These calculated values have been blurred a little, so none is exact

Calculations on S migration by the vacancy mechanism in Si3N4 [P63/m] (β-phase, on N's site, paired with a vacancy of N, charge +2) with approximate r2SCAN yield a migration barrier (in all three dimensions) of 4.88 eV.
With approximate r2SCAN, we obtain for interstitially diffusing Sn in the +2 charge state in β-Ga2O3 a migration enthalpy (along [0 1 0]) of 1.47 eV.